Surrogate-model predictions

F-43m ZnS(100) on Fm-3m KI(100) / ML-predicted r²SCAN+rVV10 / W_sep: 0.33 J/m2
I4₁/amd Sn(110) on top of P6₃/mmc PtSb(10-10) / ML-predicted r²SCAN+rVV10 / W_sep: 1.17 J/m2
Pm-3m SmRh(110) on F-43m CuI(110) / ML-predicted r²SCAN+rVV10 (remark: this method failed a lab check: work of separation) / W_sep: 1.4 J/m2
P4/nmm SnO(001) on top of P2₁3 RuGe(100) / ML-predicted r²SCAN+rVV10 / W_sep: 1.31 J/m2